Estimates, from a fitted model

Columns: ML-estimated atomic volume [Å³ per atom]; ML-estimated Debye θ [K]; ML-estimated formation enthalpy [eV/atom]
As2F12O2SeTe4 17.91, 185, -1.71
Zr0.96Y0.04O1.926 11.49, 568, -3.81
RuBiZn (F-43m) 19.19, 231, -0.03
As3H24N4NaO14 9.26, 350, -0.95
As6Rh7Sc4 15.67, 345, -0.99
CdCeCsTe3 39.5, 126, -1.30
Tb2MnZnO6 11.23, 427, -2.94
NiTe0.06O0.94 9.58, 543, -1.20